Hg<sub>3</sub>Ga<sub>6</sub>Rb<sub>6</sub>Te<sub>12</sub>Se<sub>10</sub> (I-4, tetragonal), at 300 kelvin
functional: ML-r2SCAN+rVV10
median speed (heat carriers): 1.21 km/s

Bi2TeS5 (Pmmn)
functional: ML-r2SCAN+rVV10
electron mass (along c): 1.4 m_e

Zn<sub>2</sub>Zr<sub>6</sub>MgC<sub>2</sub>N<sub>3</sub> (P1, triclinic)
functional: ML-r²SCAN
remark: probably metallic, and in good metals electrons carry most of the heat
minimum lattice thermal conductivity: 1.4 W/(m K)

BaSrSn2 (Pmc21)
functional: ML-r²SCAN
interband ε2 (1.25 eV): 9

Ag (111) on Cu<sub>2</sub>O (111)
functional: ML-r2SCAN+rVV10
remark: this method failed a lab check
work of adhesion (at most twice the metal's surface energy): 1.6 J/m²

Sn<sub>15</sub>Co<sub>16</sub>As (R3, rhombohedral)
functional: ML-r²SCAN
magnetisation: 0.01 T

BaLi2SnS4 (I222), (011) surface, from the bulk band edges
functional: ML-r²SCAN
electron affinity: 2.5 eV

Ru<sub>3</sub>Bi<sub>6</sub>LaCa<sub>2</sub> (I4mm, tetragonal)
functional: ML-r2SCAN+rVV10
sunlight absorbed by an opaque piece: 43 %